SrHfO3/PbHf0.75Ti0.25O3 on KNbO3(001) by an ML model of a dielectric-dependent hybrid + spin-orbit coupling (remark: this method failed a lab check) -> CBO (second layer relative to the first layer) -1.9 eV
Ba$_{x}$Sr$_{1-x}$HfO$_{3}$ (x = 0.5)/SrHf$_{x}$Sn$_{1-x}$O$_{3}$ (x = 0.75) heterojunction grown on LaScO$_{3}$(001) by an ML model of a dielectric-dependent hybrid + spin-orbit coupling (remark: this method failed a lab check) -> CBO (second layer relative to the first layer) 0.6 eV
LaGa$_{x}$Sc$_{1-x}$O$_{3}$ (x = 0.25)/Ba$_{x}$Pb$_{1-x}$TiO$_{3}$ (x = 0.5) heterojunction grown on BaSnO$_{3}$(001) by an ML model of a dielectric-dependent hybrid + spin-orbit coupling (remark: this method failed a lab check) -> CBO (second layer relative to the first layer) -2.9 eV
Ca$_{x}$Pb$_{1-x}$SnO$_{3}$ (x = 0.5)/potassium tantalate heterojunction grown on LaAl$_{0.75}$Sc$_{0.25}$O$_{3}$(001) by an ML model of a dielectric-dependent hybrid + spin-orbit coupling (remark: this method failed a lab check) -> CBO (second layer relative to the first layer) -0.7 eV
β-Al$_{0.5}$In$_{0.25}$Ga$_{1.25}$O$_{3}$/β-Al$_{x}$In$_{1-x}$GaO$_{3}$ (x = 0.5) heterojunction grown on β-In$_{0.25}$Ga$_{1.75}$O$_{3}$(010) by an ML model of a dielectric-dependent hybrid + spin-orbit coupling (remark: this method failed a lab check) -> CBO (second layer relative to the first layer) -0.3 eV
β-AlIn$_{x}$Ga$_{1-x}$O$_{3}$ (x = 0.25)/β-Al$_{x}$In$_{1-x}$GaO$_{3}$ (x = 0.5) heterojunction grown on β-Al$_{0.75}$In$_{0.5}$Ga$_{0.75}$O$_{3}$(010) by an ML model of a dielectric-dependent hybrid + spin-orbit coupling (remark: this method failed a lab check) -> CBO (second layer relative to the first layer) -0.6 eV
β-(Al$_{x}$Ga$_{1-x}$)$_{2}$O$_{3}$ (x = 0.625)/β-(Al$_{x}$Ga$_{1-x}$)$_{2}$O$_{3}$ (x = 0.375) heterojunction grown on β-Al$_{0.25}$Ga$_{1.75}$O$_{3}$(010) by an ML model of a dielectric-dependent hybrid + spin-orbit coupling (remark: this method failed a lab check) -> CBO (second layer relative to the first layer) -0.5 eV
LaGaO3/CaTiO3 on PbZr0.25Ti0.75O3(001) by an ML model of a dielectric-dependent hybrid + spin-orbit coupling (remark: this method failed a lab check) -> CBO (second layer relative to the first layer) -1.7 eV
β-AlGaO$_{3}$/β-Al$_{0.25}$In$_{0.25}$Ga$_{1.5}$O$_{3}$ heterojunction grown on β-Al$_{0.5}$Ga$_{1.5}$O$_{3}$(001) by an ML model of a dielectric-dependent hybrid + spin-orbit coupling (remark: this method failed a lab check) -> CBO (second layer relative to the first layer) -1.0 eV
β-(Al$_{x}$Ga$_{1-x}$)$_{2}$O$_{3}$ (x = 0.375)/β-AlGaO$_{3}$ heterojunction grown on β-Ga$_{2}$O$_{3}$(010) by an ML model of a dielectric-dependent hybrid + spin-orbit coupling (remark: this method failed a lab check) -> CBO (second layer relative to the first layer) 0.3 eV
sodium niobate/silver antimonate heterojunction grown on BiScO$_{3}$(001) by an ML model of a dielectric-dependent hybrid + spin-orbit coupling (remark: this method failed a lab check) -> CBO (second layer relative to the first layer) -1.6 eV
lanthanum indate/CaZr$_{x}$Sn$_{1-x}$O$_{3}$ (x = 0.5) heterojunction grown on KNbO$_{3}$(001) by an ML model of a dielectric-dependent hybrid + spin-orbit coupling (remark: this method failed a lab check) -> CBO (second layer relative to the first layer) 0.9 eV